Estimates, from a fitted model

compound | ML-estimated Debye temperature [kelvins]
HfNbCeAuZr is 190
EuPt2Si2 is 230